Estimated by a model fitted to DFT

When P6422 TaSi2(10-11) on I4/mcm Nb5Ge3(110) is calculated with surrogate r2SCAN+rVV10, the ideal work of separation (W_sep) is 3.77 J m-2.

We ran surrogate r2SCAN+rVV10 on Ni3Sn4 (001) deposited on LaCd (100) and found that its ideal work of separation (W_sep) is 2.48 J m-2.

When Al (111) deposited on Tc (0001) is calculated with surrogate r2SCAN+rVV10, the ideal work of separation (W_sep) is 4.72 J m-2.

When TaSi2 (10-10) deposited on KH (110) is calculated with surrogate r2SCAN+rVV10 (remark: this method failed a lab check: work of separation), the ideal work of separation (W_sep) is 1.29 J m-2.

We ran surrogate r2SCAN+rVV10 on Pm-3m SrTl(111) on Pm-3m YPt3(111) and found that its ideal work of separation (W_sep) is 2.72 J m-2.

When Pnma LaYO3(001) on I-42d CuGaSe2(101) is calculated with surrogate r2SCAN+rVV10, the ideal work of separation (W_sep) is 1.31 J m-2.

When ErMg (100) deposited on WSi2 (001) is calculated with surrogate r2SCAN+rVV10, the ideal work of separation (W_sep) is 3.86 J m-2.

When Al (111) deposited on V3Sb (110) is calculated with surrogate r2SCAN+rVV10, the ideal work of separation (W_sep) is 4.71 J m-2.

We ran surrogate r2SCAN+rVV10 on NbPd3 (101) deposited on Ar (100) (remark: this method failed a lab check: work of separation) and found that its ideal work of separation (W_sep) is 0.29 J m-2.

When YPt3 (111) deposited on VH2 (111) is calculated with surrogate r2SCAN+rVV10, the ideal work of separation (W_sep) is 2.91 J m-2.

We ran surrogate r2SCAN+rVV10 on InAs (100) deposited on Ba3In2O6 (001) and found that its ideal work of separation (W_sep) is 0.9 J m-2.

We ran surrogate r2SCAN+rVV10 on Pd (111) deposited on TbZn (110) and found that its ideal work of separation (W_sep) is 4.05 J m-2.

We ran surrogate r2SCAN+rVV10 on CuS (0001) deposited on SnO2 (110) (remark: this method failed a lab check: work of separation) and found that its ideal work of separation (W_sep) is 1.04 J m-2.

We ran surrogate r2SCAN+rVV10 on SrRuO3 (100) deposited on LiGa (110) and found that its ideal work of separation (W_sep) is 1.96 J m-2.

When Fm-3m AcH2(111) on P6/mmm YGa2(11-20) is calculated with surrogate r2SCAN+rVV10, the ideal work of separation (W_sep) is 1.96 J m-2.

When NbRu (101) deposited on TiGe2 (010) is calculated with surrogate r2SCAN+rVV10, the ideal work of separation (W_sep) is 3.26 J m-2.

We ran surrogate r2SCAN+rVV10 on SrMg2N2 (0001) deposited on CuGaS2 (101) and found that its ideal work of separation (W_sep) is 1.14 J m-2.

We ran surrogate r2SCAN+rVV10 on Cs2S3 (110) deposited on Ag2BaSnS4 (010) and found that its ideal work of separation (W_sep) is 0.37 J m-2.

We ran surrogate r2SCAN+rVV10 on Sn (110) deposited on Hf (0001) and found that its ideal work of separation (W_sep) is 2.93 J m-2.

We ran surrogate r2SCAN+rVV10 on Pm-3n Nb3Pt(110) on Fd-3m Ca2Nb2O7(110) (remark: this method failed a lab check: work of separation) and found that its ideal work of separation (W_sep) is 1.91 J m-2.

When P4/nmm TaMoN(001) on F-43m InSb(100) is calculated with surrogate r2SCAN+rVV10 (remark: this method failed a lab check: work of separation), the ideal work of separation (W_sep) is 0.94 J m-2.

We ran surrogate r2SCAN+rVV10 on Ni(111) on WSi-ended W5Si3(110) (W5Si3 structure) (remark: this method has passed no lab check, and failed one on pairs that react) and found that its separation work is 4.57 J m-2.

We ran surrogate r2SCAN+rVV10 on Mg (10-10) deposited on La4Ti3O12 (01-12) (remark: this method failed a lab check: work of separation) and found that its ideal work of separation (W_sep) is 1.1 J m-2.

We ran surrogate r2SCAN+rVV10 on Ba2Nb5O9 (001) deposited on rhombohedral GeTe (11-20) (remark: this method failed a lab check: work of separation) and found that its ideal work of separation (W_sep) is 1.02 J m-2.